Neural-network predictions for materials that may not exist (not calculations):

ML-DFT (PBEsol) predicts that triclinic Si₂₄NiPd (P1) has a bulk modulus of 96 GPa.
ML-r2SCAN meta-GGA gives glassy Si₂₀Sr₁₀.₈W₇.₇O₃₆.₉N₂₄.₆ (remark: a learned potential made the glass) a formation energy of -2.15 eV/atom.
ML-r²SCAN with hybrid band edges gives Ga₂AsP covered by amorphous La₀.₆Mg₀.₄O₁.₃ (remark: a learned potential made the glass; this method failed a lab check) an electron barrier of 1.51 eV.
ML-r2SCAN meta-GGA gives Ga/Mn site exchange in tetragonal PaMn₂GaSn (I4mm) (charge: 0) an energy to exchange two nearby atoms of 0.60 eV.